{"formula": "amorphous As13Sb31Se28Te28", "xc": "ML-r²SCAN with HSE06's shift", "remark": "a learned potential made the glass; this method failed a lab check", "estimated Tauc band gap [eV]": 0.88}
{"formula": "amorphous H13N6Nb18Ti63 (density 2.066 g/cm³)", "xc": "ML-r²SCAN+rVV10", "remark": "a learned potential made the glass", "energy of formation from the elements [eV per atom]": -0.17}
{"formula": "amorphous Si0.95B0.05 (density 2.375 g/cm³)", "xc": "ML-r²SCAN+rVV10", "remark": "a learned potential made the glass", "elastic modulus [GPa]": 121}
{"formula": "Ta2Sb", "sg": "I4/mcm, #140", "case": "V_Sb^0 defect, Sb-rich limit", "xc": "ML-r2SCAN", "E_form [eV]": 2.01}